Neural-network predictions for materials that may not exist (not calculations)

When PdGeSb (space group #61) is calculated with ML-r2SCAN+rVV10, the magnetic moment is 0.00 μB per atom.